Neural-network predictions for possibly hypothetical materials

| formula | symmetry | case | theory | remark | result |
|---|---|---|---|---|---|
| NaTm(SeO4)2 | P-1 | - | ML-HSE | 4f levels left out | estimated bandgap 5.6 eV |
| Ba4As4Se11 | Pnnm | - | ML-r²SCAN | - | ΔHf -1.1 eV/atom |
| Rb2ZrO3 | Cmcm | at 300 K | ML-r²SCAN | - | κ_lat without phonon-isotope scattering 1.9 W/m·K |
| LuTiO3Br | C2/m | - | ML-r²SCAN | - | CBM effective mass 7 m_e |
| Sr2BeO3(010) slab | Cmce | - | ML-r2SCAN+rVV10 | - | ionisation energy 3.4 eV |
| RbDyTe2 | R-3m | - | ML-HSE06+D3 | - | ΔHf -1.6 eV/atom |
| BaReN3 | C2/c | - | ML-r²SCAN | - | bulk elastic modulus 49 GPa |
| amorphous Si56Al34B10 oxide | - | - | ML-r2SCAN with HSE06's shift | a learned potential made the glass; this method failed a lab check | estimated Tauc gap 6.7 eV |